Estimated by a model fitted to DFT

surrogate r2SCAN+rVV10 gives cubic TaN(100) grown on cubic RbF(100) (remark: this method failed a lab check: work of separation) an ideal work of separation (W_sep) of 0.5 J/m2.